Estimates, from a fitted model

Columns: ML-estimated shear modulus [GPa]; ML-estimated Vickers hardness [HV]
Pd2.43Co0.47Sr0.0024Ca0.1176Al1.98Si3O12 96 1600
Pm-3m ScCo3Si0.86C0.14 86 1000
Ga2Mg3Er4Ge7O26 52 900
SnCdRbF7 19.6 180
Cs6B4O9 10.6 240
Cu2Ga0.02Ge0.98Se3 22.8 260
Mo2Al8Yb 84 542
Bi4Na2Te7 16.3 71
Li0.88Nb3O0.1N3.9 159 2000
Ni9InLa2 53 500
SiS2Co2O2 43.2 583
ZnTiCo2Sb2 56 626
Gd2Lu3Bi6I9O30 29.8 400
Mn2.43Co0.47Ca0.096Zn0.024Al1.98Si3O12 98 1400
Amm2 GdNiO2 49.7 616
I4/mmm La0.78Ce0.22Co2P2 74 748